Estimates for ideal, clean interfaces

When P63/mmc Mg(0001) on Fd-3m YPt2(110) is calculated with ML-predicted r2SCAN+rVV10, the work of separation W_sep is 2.72 J/m^2.
We ran ML-predicted r2SCAN+rVV10 on Cmcm Nb2B3 (010)/Fm-3m NiSi2 (110) and found that its work of separation W_sep is 3.71 J/m^2.